ML estimates for possibly hypothetical materials (not simulated directly):

Formula & Theory & Remark & Mass density [g/cc] \\
\hline
a-Zn$_{28.3}$Ga$_{13.7}$In$_{3.7}$O$_{54.3}$ & ML-r2SCAN+rVV10 & a learned potential made the glass & 5.53 \\
iron-cobalt-phosphorus metallic glass (84 at.% Fe, 9 at.% Co and 7 at.% P) & ML-r2SCAN & a learned potential made the glass & 7.54 \\
amorphous barium-germanium-arsenic-antimony (35 at.% Ba, 24 at.% Ge, 34 at.% As and 7 at.% Sb) & ML-r2SCAN+rVV10 & a learned potential made the glass & 5.16 \\
amorphous antimony-tellurium-sulfur (18 at.% Sb, 76 at.% Te and 6 at.% S) & ML-r2SCAN+rVV10 & a learned potential made the glass & 5.71 \\
amorphous Al72Zr24Si4 oxide & ML-r2SCAN+rVV10 & a learned potential made the glass & 3.80 \\
amorphous Cu61Ti25Zr14 oxide & ML-r2SCAN+rVV10 & a learned potential made the glass & 5.21 \\
amorphous antimony-tellurium (22 at.% Sb and 78 at.% Te) & ML-r2SCAN+rVV10 & a learned potential made the glass & 5.88 \\
amorphous Si42B31Ni19P8 oxide & ML-r2SCAN+rVV10 & a learned potential made the glass & 2.44 \\